Machine-learning estimates, not calculations

Crystal; Space group; Case; Functional; Migration barrier [eV]
Y3Al5O12 (YAG); Ia-3d; interstitial vanadium diffusion, garnet, q=+3; ML-predicted r²SCAN; 1.14